Estimated by a model fitted to DFT

crystal, symmetry, system, functional, result
Si, Fd-3m, "vacancy-mediated Pd diffusion, diamond-cubic, on Si's site, paired with a vacancy of Si, charge -2", ML-HSE06, migration barrier 1.52 eV
InGaZnO4, P2/m, "Cd on the In site next to a V_Zn vacancy, an ordered alloy", estimated HSE06, binding energy when E_F lies at mid-gap -0.35 eV